Neural-network predictions for materials that may not exist (not calculations):

Compound  Space group  Theory  Predicted smallest direct gap [eV]
SnSr2O4  #189  ML-r²SCAN  3.38
AgNi3Fe2O10C2  #10  ML-r2SCAN+U  1.09
In2Cd5SeS7  #1  ML-r2SCAN+rVV10  1.55
CuTlPTeSe2  #2  ML-HSEsol  1.64